A (0001) slab of BeGaAsTe (R3m) was studied in ML-r2SCAN meta-GGA, where its ionization potential (IP) equals 5.18 eV.
A (010) slab of C₁₃H₁₆O₄ (P-1) was studied in ML-r²SCAN+rVV10, where its ionization potential (IP) equals 5.28 eV.